Surrogate-model predictions

wurtzite AlN (P63mc), Ba on Al's site next to Y on Al's site by ML-predicted HSE (remark: shallow levels aren't counted) → double donor level (+2/+1) below E_c 5.47 eV
4H-SiC (P63mc), Cl on C's site next to In on Si's site by estimated HSE (remark: shallow levels aren't counted) → double acceptor level (-1/-2) below E_c 0 eV
h-BN (#194), Be substitutional on B next to an interstitial Cu atom by estimated HSE (remark: shallow levels aren't counted) → transition level (0/-2) below E_c 0.26 eV
InGaZnO4 (P2/m), Be on Ga's site next to Fe on Ga's site, an ordered alloy by surrogate HSE (remark: shallow levels aren't counted) → donor level (+1/0) below E_c 2.6 eV
α-Al2O3, W substitutional on Al next to a Zr substitutional on Al by ML-predicted HSE (remark: shallow levels aren't counted) → triple donor level (+3/+2) below E_c 5.26 eV
hexagonal La2O3 (#164), P substitutional on La next to an Y substitutional on La by estimated HSE (remark: shallow levels aren't counted) → transition level (0/-2) below E_c 0.98 eV
Si-I, Zn on a lattice site next to an interstitial Fe atom by ML-predicted HSE (remark: shallow levels aren't counted) → donor level (+1/0) below E_c 0.99 eV
hexagonal GeO2, Lu substitutional on Ge next to O on the Ge site by ML-estimated HSE (remark: shallow levels aren't counted) → acceptor level (0/-1) below E_c 2.98 eV
tetragonal SnO, C substitutional on O next to Sn on the O site by ML-estimated HSE (remark: shallow levels aren't counted) → transition level (+2/0) below E_c 0.04 eV
cuprite Cu2O, Cd substitutional on Cu next to an interstitial F atom by ML-predicted HSE (remark: shallow levels aren't counted) → acceptor level (0/-1) below E_c 0.02 eV
diamond-cubic Ge (#227), S on a lattice site next to an interstitial Ni atom by surrogate HSE (remark: shallow levels aren't counted) → donor level (+1/0) below E_c 0.5 eV
α-GaN, interstitial F atom next to an interstitial Li atom by estimated HSE (remark: shallow levels aren't counted) → transition level (+2/0) below E_c 2.92 eV
zinc-blende SiGe (#216), Pt substitutional on Si next to a Sb substitutional on Si, an ordered alloy by ML-estimated HSE (remark: shallow levels aren't counted) → acceptor level (0/-1) below E_c 0.28 eV
monoclinic HfO2, Y substitutional on Hf next to a vacant Hf site by ML-estimated HSE (remark: shallow levels aren't counted) → transition level (-3/-5) below E_c 3.27 eV
2H-WS2 (P63/mmc), N on S's site next to Se on S's site by ML-predicted HSE (remark: shallow levels aren't counted) → acceptor level (0/-1) below E_c 1.35 eV
bixbyite Sc2O3, Ag substitutional on Sc next to a C substitutional on Sc by ML-HSE (remark: shallow levels aren't counted) → transition level (-3/-5) below E_c 0.41 eV